Rough figures, taken from calculations and perturbed at random

The V_Zn-V_Zn pair in sphalerite ZnSe was studied in approximate HSE06 (remark: v_Zn–v_Zn can rearrange into a lower defect), where its complex binding energy for total charge -2 equals 0.64 eV.
A complex of substitutional Hf on the Al site and the H_i defect at nearest-neighbour separation in theta-Al2O3 was studied in approximate HSE06, where its charge-conserving binding energy for Hf_Al(-1) + H_i(-1) → Hf_Al–H_i(-2) equals 0.12 eV.
The S_O-Sr_Hf pair in m-HfO2 was studied in approximate HSE06, where its binding energy (positive if they attract) (S_O(+4) + Sr_Hf(-2) → S_O–Sr_Hf(+2)) equals 2.92 eV.
Within approximate HSE06, a complex of Y at a site normally held by Hf and one Ti atom in place of a host Hf atom at nearest-neighbour separation in HfSiO4 (I41/amd) is found to have a binding energy, neutral complex from neutral partners of 0.2 eV.
Within approximate HSE06, C on N's site next to O on N's site in wurtzite AlN is found to have a binding energy of the complex formed via C_N(0) + O_N(+1) → C_N–O_N(+1) of 0.53 eV.
Within approximate HSE06, substitutional beryllium on the silicon sublattice beside arsenic at a silicon site in 4H-SiC (P63mc) is found to have a binding energy associated with As_Si(+1) + Be_Si(-2) → As_Si–Be_Si(-1) of 0.87 eV.
The nearest-neighbour pair of F at a site normally held by O and substitutional Y on the Ti site in anatase TiO2 was studied in approximate HSE06, where its fixed-charge binding energy for F_O(+1) + Y_Ti(-1) → F_O–Y_Ti(0) equals 0.5 eV.
Within approximate HSE06, a nearest-neighbor pair of O replacing a N atom and Cd in place of one Ga atom in wurtzite GaN is found to have a binding energy at E_F = the conduction band's bottom of 0.98 eV.
The nearest-neighbour configuration of substitutional Na on the Cd site and Ag substituting for Cd in zinc-blende CdTe was studied in approximate HSE06, where its energy released by the reaction Ag_Cd(-1) + Na_Cd(-1) → Ag_Cd–Na_Cd(-2) equals -0.34 eV.
F on O's site next to F on O's site in alpha-SnO (P4/nmm) was studied in approximate HSE06, where its binding energy with the Fermi level at mid-gap equals -0.17 eV.
Within approximate HSE06, C on O's site next to Ge on In's site in bixbyite In2O3 (Ia-3) is found to have a binding energy for all-neutral constituents of 0.81 eV.
Within approximate HSE06, the F_O-Sr_La complex in hexagonal La2O3 is found to have a binding energy (positive if they attract) (F_O(-1) + Sr_La(-1) → F_O–Sr_La(-2)) of 0.27 eV.
Within approximate HSE06, the La_Hf-Ti_Hf complex in HfZrO4 (Pc) (an ordered alloy) is found to have an energy released by the reaction La_Hf(-1) + Ti_Hf(-2) → La_Hf–Ti_Hf(-3) of -0.38 eV.
The nearest-neighbour configuration of one O atom in place of a host P atom and one Sn atom in place of a host In atom in zinc-blende InP was studied in approximate HSE06, where its energy gain upon O_P(+1) + Sn_In(+1) → O_P–Sn_In(+2) equals -0.34 eV.
Within approximate HSE06, a complex of a vacant oxygen site and a H_i interstitial in rock-salt MgO is found to have a binding energy (attraction positive) for v_O(+2) + H_i(+1) → v_O–H_i(+3) of -0.69 eV.
The B-on-Ga substitution directly beside one B atom in place of a host Ga atom in zinc-blende GaAs was studied in approximate HSE06, where its binding energy (positive if they attract) (Fermi level at the conduction band's bottom) equals -0.1 eV.
Within approximate HSE06, B on Si's site next to interstitial H in Si2N2O (Cmc21) is found to have a E_B (neutral) of 5 eV.
Within approximate HSE06, Al on Si's site next to Au on Si's site in c-Si is found to have an equilibrium binding energy at the conduction band's bottom of 0.62 eV.
Ge on Si's site next to interstitial O in low quartz (SiO2) was studied in approximate HSE06, where its complex binding energy for total charge 0 equals 0.09 eV.
A missing Zn atom beside Al replacing a Zn atom in wurtzite ZnO was studied in approximate HSE06, where its stabilization energy of the pair in Al_Zn(+1) + v_Zn(0) → Al_Zn–v_Zn(+1) equals 0.77 eV.
Within approximate HSE06, the Y_Ca-V_F pair in fluorite CaF2 is found to have an association energy for Y_Ca(0) + v_F(-1) → Y_Ca–v_F(-1) of 0.79 eV.
Substitutional Be on the B site and a vacancy left by a missing B atom on neighbouring sites in c-BN was studied in approximate HSE06 (remark: Be_B–v_B can rearrange into a lower defect), where its binding energy (attraction positive) for Be_B(-1) + v_B(-1) → Be_B–v_B(-2) equals -0.64 eV.
Substitutional Mg on the Ti site and an extra H atom between lattice sites on neighbouring sites in tetragonal SrTiO3 (I4/mcm) was studied in approximate HSE06 (remark: sensitive to the host's soft mode; the perfect host can distort, which the reference lacks), where its energy lowering upon pairing, Mg_Ti(-2) + H_i(+1) → Mg_Ti–H_i(-1) equals 0.39 eV.
The nearest-neighbour configuration of F substituting for O and a single Ge vacancy in rutile GeO2 was studied in approximate HSE06 (remark: the host may rearrange around F_O–v_Ge(0); F_O–v_Ge can rearrange into a lower defect; v_Ge(0) can rearrange into a lower defect; the host may rearrange around v_Ge(0); v_Ge can rearrange into a lower defect), where its E_B (neutral) equals 4.44 eV.